These calculated values have been blurred a little, so none is exact

α-Al2O3, substitutional C on the O site directly beside a single Ti atom replacing Al / approximate HSE06 / fixed-charge binding energy for C_O(-1) + Ti_Al(0) → C_O–Ti_Al(-1) 1.64 eV
ferroelectric orthorhombic HfO2, Mg_Hf-Mg_Hf complex / approximate HSE06 (remark: Mg_Hf–Mg_Hf(-4) may not be converged) / binding energy (attraction positive) for Mg_Hf(-2) + Mg_Hf(-2) → Mg_Hf–Mg_Hf(-4) -0.69 eV